Surrogate-model predictions

Crystal, Symmetry, System, Functional, Result
monoclinic HfO2, P21/c, F replacing an O atom next to a Ni interstitial, ML-estimated HSE06, equilibrium binding energy at the host's own trapped hole's level -1.4 eV
α-Al2O3, -, Ga substituting for Al next to Li in place of one Al atom, ML-estimated HSE06, fixed-charge binding energy (q = -2) 0.05 eV